tetragonal Ti5FeAs2 (space group I4/mcm), (001) surface
functional: ML-RPBE
RPBE-calculated nitrogen adsorption energy ΔE_N*: -2.56 eV

tetragonal PtCu2In (space group P4/mmm)
functional: ML-r2SCAN meta-GGA
bulk elastic modulus: 158 GPa

trigonal Mg4NiO4(OH)2 (space group P-3), (0001) surface
functional: ML-r2SCAN+U+rVV10
IP: 3.11 eV

monoclinic NaLiMn6Br16 (space group C2/m)
functional: ML-HSE06 hybrid DFT
estimated bandgap energy: 0.00 eV

Ni2Ga3 on c-BN(001)
functional: ML-r2SCAN meta-GGA
specific interfacial energy: 4.70 J/m2

interface of NaSbO3 with SrxPb1−xTiO3 (x = 0.5) on Ba0.5Pb0.5Hf0.25Sn0.75O3(001)
functional: an ML model of a dielectric-dependent hybrid + spin-orbit coupling
remark: this method failed a lab check
ΔEc (Sr0.5Pb0.5TiO3 relative to NaSbO3): 1.40 eV

bcc Ni, isolated As solute atom
functional: ML-r2SCAN meta-GGA
dissolution energy from the elemental solute: -0.36 eV

two-layer CaB2N2H10 slab
functional: ML-r2SCAN+rVV10
remark: this method failed a lab check
work of adhesion: 0.277 J/m2